According to ML-r2SCAN, crystalline Mo$_{3}$Mg on a-HfSiO$_{4}$, interfacial oxygen 7 nm⁻² (remark: a learned potential made the glass) has a W$_{sep}$ (unrelaxed) of 1.94 J/m^2.
At the ML-r2SCAN level, largely disordered CuSr on amorphous HfO2 (remark: a learned potential made the glass) shows a W$_{sep}$ (unrelaxed) of 2.72 J/m^2.
According to ML-r2SCAN, Cr$_{3}$Ta on a-HfO$_{2}$ (remark: a learned potential made the glass) has a W$_{sep}$ (unrelaxed) of 3.19 J/m^2.
According to ML-r2SCAN, WLu on a-HfO$_{2}$ (remark: a learned potential made the glass) has a W$_{sep}$ (unrelaxed) of 3.66 J/m^2.
According to ML-r2SCAN, Ta$_{3}$Co on a-HfO$_{2}$ (remark: a learned potential made the glass) has a W$_{sep}$ (unrelaxed) of 3.35 J/m^2.
At the ML-r2SCAN level, crystalline WAlN2 on amorphous HfO2 with 2 O/nm² between them (remark: a learned potential made the glass) shows a W$_{sep}$ (unrelaxed) of 3.72 J/m^2.
At the ML-r2SCAN level, crystalline Ti$_{3}$Zn on a-Al$_{2}$O$_{3}$, interfacial oxygen 4.5 nm⁻² (remark: a learned potential made the glass) shows a W$_{sep}$ (unrelaxed) of 2.90 J/m^2.
According to ML-r2SCAN, CoTi on amorphous ZrO2 (remark: a learned potential made the glass) has a W$_{sep}$ (unrelaxed) of 3.68 J/m^2.
At the ML-r2SCAN level, Sc$_{3}$Hf on a-ZrO$_{2}$ (remark: a learned potential made the glass) shows a W$_{sep}$ (unrelaxed) of 4.93 J/m^2.
At the ML-r2SCAN level, MnRe on a-ZrO$_{2}$ (remark: a learned potential made the glass) shows a W$_{sep}$ (unrelaxed) of 3.00 J/m^2.
According to ML-r2SCAN, crystalline PtZrC$_{2}$ on a-ZrO$_{2}$ (remark: a learned potential made the glass) has a W$_{sep}$ (unrelaxed) of 2.17 J/m^2.
At the ML-r2SCAN level, Ni$_{3}$Cu on a-HfO$_{2}$ (remark: a learned potential made the glass) shows a W$_{sep}$ (unrelaxed) of 1.83 J/m^2.
According to ML-r2SCAN, ZrTi on a-HfO$_{2}$ (remark: a learned potential made the glass) has a W$_{sep}$ (unrelaxed) of 4.01 J/m^2.
At the ML-r2SCAN level, Ru$_{3}$Ir on a-ZrO$_{2}$ (remark: a learned potential made the glass) shows a W$_{sep}$ (unrelaxed) of 2.13 J/m^2.
According to ML-r2SCAN, crystalline Hf$_{3}$Ta on a-Al$_{2}$O$_{3}$, interfacial oxygen 7 nm⁻² (remark: a learned potential made the glass) has a W$_{sep}$ (unrelaxed) of 2.31 J/m^2.
At the ML-r2SCAN level, NbSn on a-SiO$_{2}$ (remark: a learned potential made the glass) shows a W$_{sep}$ (unrelaxed) of 0.12 J/m^2.
According to ML-r2SCAN, crystalline Zr$_{3}$NiN$_{4}$ on a-ZrO$_{2}$ (remark: a learned potential made the glass) has a W$_{sep}$ (unrelaxed) of 2.52 J/m^2.
According to ML-r2SCAN, Ir$_{3}$Sr on a-SiO$_{2}$ (remark: a learned potential made the glass) has a W$_{sep}$ (unrelaxed) of 1.48 J/m^2.
According to ML-r2SCAN, Hf$_{3}$In on a-HfO$_{2}$ (remark: a learned potential made the glass) has a W$_{sep}$ (unrelaxed) of 2.98 J/m^2.
At the ML-r2SCAN level, Ba$_{3}$Ga on a-HfSiO$_{4}$ (remark: a learned potential made the glass) shows a W$_{sep}$ (unrelaxed) of 2.46 J/m^2.
At the ML-r2SCAN level, Ti$_{3}$Pt on a-SiO$_{2}$ (remark: a learned potential made the glass) shows a W$_{sep}$ (unrelaxed) of 2.79 J/m^2.
According to ML-r2SCAN, In$_{3}$Mo on a-HfO$_{2}$, interfacial oxygen 2 nm⁻² (remark: a learned potential made the glass) has a W$_{sep}$ (unrelaxed) of 1.41 J/m^2.
According to ML-r2SCAN, crystalline W$_{3}$ScN$_{4}$ on a-Al$_{2}$O$_{3}$ (remark: a learned potential made the glass) has a W$_{sep}$ (unrelaxed) of 1.48 J/m^2.
According to ML-r2SCAN, largely disordered Zr$_{3}$Zn on a-ZrO$_{2}$ (remark: a learned potential made the glass) has a W$_{sep}$ (unrelaxed) of 4.16 J/m^2.